Cs2Li2Y2AsBr13 (space group C2/m), at 300 K by ML-r²SCAN+rVV10 → κ_lat without phonon-isotope scattering 0.4 W/m·K
GaSb0.6875As0.3125/Zn0.6875Cd0.3125S0.25Te0.75 heterostructure, (001) orientation, at the in-plane lattice constant of MgSe by ML-HSE06 + spin-orbit coupling (remark: this method failed a lab check) → VBO (GaAs0.3125Sb0.6875 − Zn0.6875Cd0.3125S0.25Te0.75) 0.7 eV
LiUCl4 (space group Ccce) by ML-r²SCAN+U+rVV10 (remark: without LO-TO splitting) → highest-frequency Γ mode without LO–TO splitting 316 cm⁻¹
Ga2SiO5 (space group Cmcm) by ML-TASK → predicted Eg 5.5 eV